formula, theory, remark, mean cation coordination number
glassy Ti0.4Pb0.26Nb0.18La0.16O1.75, ML-r²SCAN+rVV10, a learned potential made the glass, 5.84
amorphous Ti87Hf13 oxide, ML-r²SCAN+rVV10, a learned potential made the glass, 5.80
"glassy silicon calcium oxynitride (Ca/(Si+Ca) = 0.28, N/(N+O) = 0.58)", ML-r²SCAN+rVV10, a learned potential made the glass, 4.59
"glassy silicon magnesium oxynitride (Mg/(Si+Mg) = 0.27, N/(N+O) = 0.5)", ML-r²SCAN+rVV10, a learned potential made the glass, 4.18